Estimates, from a fitted model

# ML-estimated bulk modulus [GPa]; ML-estimated formation enthalpy [eV/atom]
chromium nickel nitride (Cr3Ni2N) 230 -0.26
Fe2.09O4V0.75 [Fd-3m] 160 -1.9
ErF8Ta 38 -3.7
AgTa0.1Nb0.9O3 150 -2.1
Rb4Mn6GeTeS8 30 -1.1
K2Ce(MnO4)2 56 -2.4
K4ErCuClO4 40 -2.2
Sn2WO6 80 -1.9
Zn0.4Fe0.6 120 -0.04
magnesium chromium oxide (Mg2Cr3O) 110 -0.67
SiNbO4 180 -3.0
EuB66 200 -0.16
Ca3LaSc4FeO12 160 -3.5
BeLiPO4 90 -2.8
Be22Ru 140 -0.09
Al-Cr-Ni-Pt compound AlCrNiPt 180 -0.50